# ML estimates for possibly hypothetical materials

## Pd4SbSi3 (Pm)
ML-DFT-r2SCAN results
ε″(633 nm): 20.1

## Ba6InB4Sb3 (P-1)
ML-r²SCAN with spin–orbit coupling results
conduction-electron spin splitting: 0.0 meV

## LiAlSiAs2 (R3m), at T = 300 K
ML-DFT-r2SCAN results
heat-capacity-weighted anharmonic linewidth (% of frequency): 2.14

## SbO(AsO4) (P4/n), at 300 K
ML-DFT-r2SCAN results
phonon frequency below which 90% of the heat is carried: 172 cm-1

## In0.6875Al0.1875Ga0.125As/In0.5625Al0.4375As0.9375P0.0625 on Al0.75Ga0.25As(110)
ML-HSE06 with spin–orbit coupling results
predicted Eg(In0.5625Al0.4375As0.9375P0.0625): 1.30 eV

## RbZnScS3 (Cmcm)
ML-r²SCAN with spin–orbit coupling results
spin-splitting parameter α of the conduction band: 0.0000 eV Å

## Zr6Nb10Zn2C9 (Pm)
ML-DFT-r2SCAN results
density ρ: 7.32 g cm⁻³

## SrGeTe2 (P4/mmm)
ML-r²SCAN+rVV10 shifted to the HSE06 gap results
optical absorption edge at 1 μm⁻¹ (direct transitions only): 1.12 eV

## Cs2Mg2BeI2Cl6 (Pm-3m)
ML-DFT-HSE06 results
predicted Eg^SOC: 4.18 eV

## Zr2Fe3Ir (P6_3/mmc)
ML-DFT-r2SCAN results
ε″(633 nm): 27.9

## Y2Ni3AuP4 (P-4m2)
ML-DFT-r2SCAN results
ρλ product along the best axis: 17.9 ×10⁻¹⁶ Ω m²

## Y2Al6Fe10Pt3 (P4/mmm)
ML-DFT-r2SCAN results
interband imaginary permittivity ε″ at 3 eV: 12.5

## LiUBr2Cl4 (C2)
ML-r²SCAN with spin–orbit coupling results
band gap Eg including spin-orbit coupling (r2SCAN): 1.40 eV

## Pb(111) coating on WB(110) (α-MoB type)
ML-r²SCAN+rVV10 results
remark: this method failed a lab check
contact angle: 0 degrees

## Ba2Mn2ThSe5 (C2/m)
ML-r²SCAN with spin–orbit coupling results
band gap Eg including spin-orbit coupling (r2SCAN): 0.75 eV

## CrZr3Te8 (R-3m)
ML-r²SCAN+rVV10 results
maximum plasma frequency: 2.75 eV

## CoNi3Al2Sb6 (P-3m1)
ML-DFT-r2SCAN results
maximum plasma frequency: 4.19 eV

## GdFe3SbPd6Pt4 (C2/m)
ML-DFT-r2SCAN results
volume-specific absorption cross-section σ_abs/V of a small sphere in H₂O (700–1350 nm): 4.28 μm²/μm³

## IrSi64 (R-3m)
ML-DFT-r2SCAN results
negative ratio of transverse to axial strain: 0.233

## HgFe3(PO4)(SO4)(OH)6 (R3m)
ML-r²SCAN+U and HSE06 results
C44: 35.7 GPa

## Cu3Al2Se2 (R-3m)
ML-DFT-r2SCAN results
ε″(633 nm): 13.5

## ScReC (P3m1)
ML-DFT-r2SCAN results
C33: 357 GPa

## Cr3TiP4 (P3m1)
ML-DFT-r2SCAN results
ρλ product along the best axis: 25.4 ×10⁻¹⁶ Ω m²

## chalcopyrite CaGeN2(001)/tetragonal GeO2(101)
ML-r²SCAN+rVV10 results
closest atomic contact across the interface: 1.85 Å